Estimates for ideal, clean interfaces

{"formula": "Fm-3m RbCl(110) grown on R-3m NaInS2(10-14)", "xc": "estimated r2SCAN+rVV10", "work of separation [J/m^2]": 0.34}
{"formula": "P-6m2 LiPd(0001) grown on I4_1/amd BaCu2O2(100)", "xc": "estimated r2SCAN+rVV10", "remark": "this method failed a lab check: work of separation", "work of separation [J/m^2]": 1.21}
{"formula": "Pmmn Cu3Sn(021) grown on Pm-3m TmIn3(111)", "xc": "estimated r2SCAN+rVV10", "work of separation [J/m^2]": 1.83}
{"formula": "C2/m Ni3Sn4(100) grown on Cmc2_1 Rb2Se3(110)", "xc": "estimated r2SCAN+rVV10", "remark": "this method failed a lab check: work of separation", "work of separation [J/m^2]": 0.91}
{"formula": "Fm-3m Au(111) on Fm-3m DyH2(110)", "xc": "estimated r2SCAN+rVV10", "work of separation [J/m^2]": 2.15}
{"formula": "Fm-3m Pd(111) grown on Fm-3m Ir2P(110)", "xc": "estimated r2SCAN+rVV10", "work of separation [J/m^2]": 3.7}
{"formula": "Pm-3m MgAg(100) grown on Fd-3m Bi2Ru2O7(100)", "xc": "estimated r2SCAN+rVV10", "work of separation [J/m^2]": 3.24}
{"formula": "Pmmn Cu3Al(100) grown on Cmcm NbB(001)", "xc": "estimated r2SCAN+rVV10", "work of separation [J/m^2]": 3.58}
{"formula": "P63/mmc Ti(0001) on P63/mmc Sc2O2S(0001)", "xc": "estimated r2SCAN+rVV10", "remark": "this method failed a lab check: work of separation", "work of separation [J/m^2]": 2.3}
{"formula": "Pm-3m KHgF3(110) grown on Pn-3m SiC2N4(100)", "xc": "estimated r2SCAN+rVV10", "work of separation [J/m^2]": 0.74}
{"formula": "Cmcm NiB(010) on R-3 Ba2BiSbO6(11-20)", "xc": "estimated r2SCAN+rVV10", "remark": "this method failed a lab check: work of separation", "work of separation [J/m^2]": 1.16}
{"formula": "P6_3/mmc Ho(0001) grown on Fm-3m KCl(100)", "xc": "estimated r2SCAN+rVV10", "remark": "this method failed a lab check: work of separation", "work of separation [J/m^2]": 0.39}
{"formula": "R-3m KErTe2(10-11) on Fm-3m SrS(100)", "xc": "estimated r2SCAN+rVV10", "work of separation [J/m^2]": 0.33}
{"formula": "Pm-3m HfIr3(100) grown on Fm-3m Co2MnSi(211)", "xc": "estimated r2SCAN+rVV10", "work of separation [J/m^2]": 4.96}
{"formula": "I4/m CsAgO(110) grown on P-3m1 MgCl2(0001)", "xc": "estimated r2SCAN+rVV10", "work of separation [J/m^2]": 0.22}
{"formula": "Fm-3m Co2MnGe(110) grown on P-4m2 Si3Ge(112) [diamond structure (110)]", "xc": "estimated r2SCAN+rVV10", "remark": "this method failed a lab check: work of separation", "work of separation [J/m^2]": 3.27}
{"formula": "Im-3m Ta(110) on P42/mnm MgTa2O6(101)", "xc": "estimated r2SCAN+rVV10", "remark": "this method failed a lab check: work of separation", "work of separation [J/m^2]": 2.23}
{"formula": "P63/mmc Zr(0001) on Pnma CsPbBr3(010)", "xc": "estimated r2SCAN+rVV10", "remark": "this method failed a lab check: work of separation", "work of separation [J/m^2]": 1.92}
{"formula": "P63/mmc NbSe2(0001) on F-43m GaSb(110)", "xc": "estimated r2SCAN+rVV10", "remark": "this method failed a lab check: work of separation", "work of separation [J/m^2]": 0.41}
{"formula": "Pnma PtGe(001) grown on Fm-3m Ni(110)", "xc": "estimated r2SCAN+rVV10", "work of separation [J/m^2]": 3.38}
{"formula": "P63/mcm Zr5Si3(10-11) on C2/m TaTe2(20-1)", "xc": "estimated r2SCAN+rVV10", "work of separation [J/m^2]": 1.8}
{"formula": "I4/mcm Ta2B(101) grown on Cmcm YSi(111)", "xc": "estimated r2SCAN+rVV10", "work of separation [J/m^2]": 3.24}
{"formula": "Fm-3m ScB12(111) on Fd-3m LaNi2(111)", "xc": "estimated r2SCAN+rVV10", "work of separation [J/m^2]": 4.52}
{"formula": "C2/c Ta6S(100) on P63mc AlN(11-20)", "xc": "estimated r2SCAN+rVV10", "remark": "this method failed a lab check: work of separation", "work of separation [J/m^2]": 2.93}